# Neural-network predictions for possibly hypothetical materials (not first-principles results)

ML-r2SCAN+rVV10 with HSE06 band edges run on In (101)/lithium niobate-structured LiTaO3 (10−10) stack finished: electron Schottky barrier = 1.00 eV
ML-r2SCAN+rVV10 with HSE06 band edges run on Rh (111)/orthorhombic perovskite-structured NaTaO3 (120) stack finished: electron Schottky barrier = 0.72 eV
ML-r2SCAN+rVV10 with HSE06 band edges run on Rh (111)/K-terminated cubic perovskite-structured KMgF3 (001) stack finished: electron Schottky barrier = 5.82 eV
ML-r2SCAN+rVV10 with HSE06 band edges run on Fe (110)/thortveitite-structured Y2Si2O7 (110) stack finished: electron Schottky barrier = 2.20 eV